Machine-learning estimates, not calculations

{"formula": "SiC", "case": "S_i carrying total charge -2, 4H", "xc": "ML-predicted r2SCAN", "migration enthalpy [eV]": 1.61}